Estimated by a model fitted to DFT

ML-predicted r2SCAN+rVV10 gives a Cu$_{2}$GeTe$_{3}$(121)/Pd$_{7}$Se$_{4}$(010) junction a work of separation of 1.57 J/m².
ML-predicted r2SCAN+rVV10 predicts that R-3m Bi(01-15) on P21/m ZrTe3(001) has a work of separation of 0.34 J/m².
ML-predicted r2SCAN+rVV10 predicts that Pbcn Rh2S3(010) on F-43m TaRuSb(110) has a work of separation of 2.95 J/m².
ML-predicted r2SCAN+rVV10 predicts that a NbO(100)/Cu(110) junction has a work of separation of 3.1 J/m².
ML-predicted r2SCAN+rVV10 predicts that a PdAs$_{2}$(110)/Pt$_{2}$B(10$\bar{1}$0) junction has a work of separation of 1.95 J/m².
ML-predicted r2SCAN+rVV10 gives P63/mcm Nb5N6(10-12) on I-4 Ti3Ge(110) a work of separation of 4.06 J/m².
ML-predicted r2SCAN+rVV10 gives a ZrGe$_{2}$(001)/Al(111) junction a work of separation of 1.84 J/m².
ML-predicted r2SCAN+rVV10 predicts that a Ge(111)/Th$_{2}$N$_{2}$Te(101) junction has a work of separation of 1.16 J/m².
ML-predicted r2SCAN+rVV10 predicts that a DyH$_{2}$(111)/NbSi$_{2}$(10$\bar{1}$0) junction has a work of separation of 2.27 J/m².
ML-predicted r2SCAN+rVV10 predicts that a MgTe$_{2}$(110)/BaMgF$_{4}$(010) junction has a work of separation of 0.33 J/m².
ML-predicted r2SCAN+rVV10 gives an As$_{2}$Te$_{3}$(100)/LaOCl(001) junction a work of separation of 0.21 J/m².
ML-predicted r2SCAN+rVV10 predicts that a CdBr$_{2}$(0001)/RbSmO$_{2}$(0001) junction has a work of separation of 0.26 J/m².
ML-predicted r2SCAN+rVV10 predicts that Cmcm YSi(111) on P63/mmc Ti(10-11) has a work of separation of 3.16 J/m².
ML-predicted r2SCAN+rVV10 gives a NbB$_{2}$(11$\bar{2}$0)/ZnO(10$\bar{1}$0) junction (remark: this method failed a lab check: work of separation) a work of separation of 2.51 J/m².
ML-predicted r2SCAN+rVV10 predicts that a Rh(110)/BiI$_{3}$(01$\bar{1}$2) junction (remark: this method failed a lab check: work of separation) has a work of separation of 1.87 J/m².
ML-predicted r2SCAN+rVV10 predicts that a ScPd$_{3}$(100)/Au(100) junction has a work of separation of 3.97 J/m².
ML-predicted r2SCAN+rVV10 gives a Nb(111)/PtSi(101) junction a work of separation of 3.87 J/m².
ML-predicted r2SCAN+rVV10 predicts that I4/mmm WSi2(110) on Fm-3m BaF2(111) (remark: this method failed a lab check: work of separation) has a work of separation of 1.07 J/m².
ML-predicted r2SCAN+rVV10 predicts that a Nb(110)/RhTe(10$\bar{1}$0) junction has a work of separation of 3.09 J/m².
ML-predicted r2SCAN+rVV10 gives I41md TaAs(103) on Pm-3m ZrRu(100) a work of separation of 3.54 J/m².
ML-predicted r2SCAN+rVV10 gives Pd(111) on top of Mn5Si3-type Ti$_{5}$Si$_{3}$(10$\bar{1}$0) (remark: this method has passed no lab check, and failed one on pairs that react) a work of separation of 4.81 J/m².
ML-predicted r2SCAN+rVV10 gives a K(110)/CuBS$_{2}$(101) junction (remark: this method failed a lab check: work of separation) a work of separation of 0.93 J/m².
ML-predicted r2SCAN+rVV10 gives P63/mmc NbSe2(0001) on P-3m1 Pd3P2S8(0001) (remark: this method failed a lab check: work of separation) a work of separation of 0.15 J/m².
ML-predicted r2SCAN+rVV10 predicts that a Zr$_{5}$Al$_{3}$C(10$\bar{1}$0)/Cu$_{2}$ZnGeTe$_{4}$(001) junction (remark: this method failed a lab check: work of separation) has a work of separation of 2.3 J/m².